Surrogate-model predictions for materials that may not exist:

Formula; Symmetry; Method; Result
AlIrV2; P-1, No. 2; ML-DFT-r2SCAN; bulk modulus 198 GPa
single-layer InSe/Zr(0001) interface; -; ML-r²SCAN+rVV10; unrelaxed work of separation 4.9 J/m²